Estimates for ideal, clean interfaces

Compound; Theory; Remark; Work of separation (WoS) [J/m^2]
trigonal HfTe2(0001)/cubic RbAu(110) interface; ML-r²SCAN+rVV10; this method failed a lab check: work of separation; 0.44
P21/c BaO2H2(001) on Cmc21 Rb2Se3(110); ML-r²SCAN+rVV10; -; 0.66
cubic RuAl(110)/hexagonal PdTe(10-10) interface; ML-r²SCAN+rVV10; -; 2.38
NaCl-type KI(110)/rhombohedral Ba2NF(01-12) interface; ML-r²SCAN+rVV10; -; 0.27